orthorhombic Co1 Fe2 Ni1 P2 (Pmc21, orthorhombic)
functional: ML-r2SCAN
estimated VBM–CBM gap: 0.0 eV

triclinic Ag1 Al1 Ru1 Sr8 (P-1, triclinic)
functional: ML-r2SCAN
bulk modulus B0: 17 GPa

triclinic Cr2 O11 Sn1 Ti3 (P-1, triclinic)
functional: ML-r2SCAN+U, with HSE06's ε∞
static εr: 25

SrSnO3(001) with a V(110) overlayer
functional: ML-r2SCAN+rVV10 with HSE06 band edges
n-type SBH: -0.2 eV